Estimates for ideal, clean interfaces

| crystal | method | remark | work of separation [J/m²] |
|---|---|---|---|
| calcium(111)/magnesium silicon nitride (100) | ML-estimated r²SCAN+rVV10 | this method failed its lab check | 1.98 |
| PtCoO₂(01-12)/ScPtSb(110) interface | ML-estimated r²SCAN+rVV10 | this method failed a lab check: work of separation | 2.77 |
| RbHoSe₂(0001)/gallium(II) sulfide (0001) interface | ML-estimated r²SCAN+rVV10 | - | 0.2 |
| osmium(0001)/tin dioxide (110) | ML-estimated r²SCAN+rVV10 | this method failed a lab check: a work of adhesion's change between two substrates | 2.03 |
| NbPd₃(112)/iron platinum (101) interface | ML-estimated r²SCAN+rVV10 | - | 4.23 |
| molybdenum(110)/tantalum pentoxide (110) | ML-estimated r²SCAN+rVV10 | this method failed a lab check: a work of adhesion's change between two substrates | 1.68 |
| zirconium triselenide (101)/LaOS(110) interface | ML-estimated r²SCAN+rVV10 | - | 0.6 |
| P63/mmc Os(0001) on Pm-3m KTaO3(100) | ML-estimated r²SCAN+rVV10 | this method failed a lab check: work of separation | 0.61 |
| magnesium bromide (0001)/beryllium sulfide (111)A interface | ML-estimated r²SCAN+rVV10 | - | 0.22 |
| LaPt₂(100)/Pd₁₃Te₃(100) interface | ML-estimated r²SCAN+rVV10 | - | 3.41 |
| Pm-3m LaPd3(100) on I4/mcm Ta2B(001) | ML-estimated r²SCAN+rVV10 | - | 4.87 |
| YbHg(110)/AlGaN₂(110) [wurtzite (10-10)] interface | ML-estimated r²SCAN+rVV10 | this method failed a lab check: work of separation | 2.4 |